Surrogate-model predictions

[estimated r²SCAN+rVV10] antimony (0001)/molybdenum mononitride (101̄1) (δ-MoN structure) (remark: this method has passed no lab check, and failed one on pairs that react): work of separation = 1.6 J/m²
[estimated r²SCAN+rVV10] Fm-3m PtSn2(111) on P4/nmm LaOF(101) (remark: this method failed a lab check: work of separation): work of separation = 0.6 J/m²
[estimated r²SCAN+rVV10] tungsten (110)/Sc-terminated scandium diboride (112̄1) (aluminium diboride structure) (remark: this method has passed no lab check, and failed one on pairs that react): work of separation = 2.9 J/m²
[estimated r²SCAN+rVV10] cubic LaPd₃ (111) on top of tetragonal CoPt (101): work of separation = 3 J/m²
[estimated r²SCAN+rVV10] C40 niobium digermanide (101̄0) on top of hexagonal ruthenium (101̄1): work of separation = 4.5 J/m²
[estimated r²SCAN+rVV10] cubic ScNiBi (110) on top of monoclinic barium bismuthate (010): work of separation = 2.6 J/m²
[estimated r²SCAN+rVV10] CsCl-type TbZn (110) on top of trigonal Co₂AlSi₂ (011̄1): work of separation = 2.8 J/m²
[estimated r²SCAN+rVV10] body-centered tetragonal indium (110) on top of rhombohedral barium hexafluorogermanate (112̄0) (remark: this method failed a lab check: work of separation): work of separation = 0.3 J/m²
[estimated r²SCAN+rVV10] trigonal dititanium oxide (0001) on top of bcc niobium (110): work of separation = 4.4 J/m²
[estimated r²SCAN+rVV10] potassium (110)/B-terminated vanadium diboride (0001) (aluminium diboride structure) (remark: this method has passed no lab check, and failed one on pairs that react): work of separation = 1.6 J/m²
[estimated r²SCAN+rVV10] trigonal GST (0001) on top of rhombohedral RbLaSe₂ (0001): work of separation = 0.3 J/m²
[estimated r²SCAN+rVV10] scheelite calcium tungstate (001) on top of tetragonal tungsten trioxide (001): work of separation = 0.6 J/m²